Estimates from a network trained on simulations for known or invented materials.

| formula | symmetry | method | total intensity of the IR-active modes [km/mol] |
|---|---|---|---|
| In7Ga7Se20 | R32, #155 | ML-DFT-r2SCAN | 5086 |
| Ca2VO3 | P-3m1, #164 | ML-PBEsol+U | 3686 |
| cubic pyrochlore calcium pyrotantalate | - | ML-DFT-r2SCAN | 17486 |
| WSnS4 | Cmm2, #35 | ML-r²SCAN+rVV10 and r²SCAN | 786 |
| AgIrF5 | C2/c, #15 | ML-r²SCAN and HSE06 | 1443 |
| Li2Ga2TeS3 | C2, #5 | ML-DFT-r2SCAN | 2855 |
| Ge2As2S7 | P-1, #2 | ML-r²SCAN+rVV10 and r²SCAN | 2717 |
| TiNb6MoO20 | Pm, #6 | ML-DFT-r2SCAN | 48618 |
| Ga3WN5 | Cmc21 | ML-DFT-r2SCAN | 10297 |
| RbLiBr2 | Cmcm, #63 | ML-r²SCAN+rVV10 and r²SCAN | 509 |
| magnesium boronitride | P6_3/m, #176 | ML-DFT-r2SCAN | 6573 |
| CdMnP4O12 | C2/c, #15 | ML-r²SCAN+U and HSE06 | 12609 |
| Si3Ge9P6Se20 | Fmm2, #42 | ML-r²SCAN+rVV10 and r²SCAN | 5279 |
| MgYO(BO3) | P21/c | ML-DFT-r2SCAN | 5429 |
| Mg4SiS6 | Cc, #9 | ML-DFT-r2SCAN | 4628 |
| C13H16O2 | P-1, #2 | ML-DFT-r2SCAN | 6147 |
| Mg3Zn4Hg2S9 | P4_2/mmc, #131 | ML-DFT-r2SCAN | 5524 |
| Cs2Zr3OF12 | R-3m, #166 | ML-DFT-r2SCAN | 7335 |
| MgRhGaSe4 | P1, #1 | ML-r²SCAN+rVV10 and r²SCAN | 1228 |
| Ba6YCr(BO3)6 | R-3, #148 | ML-r²SCAN+U and HSE06 | 25574 |
| Ru2Se3S | P3m1, #156 | ML-r²SCAN+rVV10 and r²SCAN | 1269 |
| BaCa2V2O8 | R-3, #148 | ML-DFT-r2SCAN | 9524 |
| Cs2RbYCl6 | I4_1/amd, #141 | ML-r²SCAN+rVV10 and r²SCAN | 1320 |
| CaMgSO4 | Imma, #74 | ML-DFT-r2SCAN | 4023 |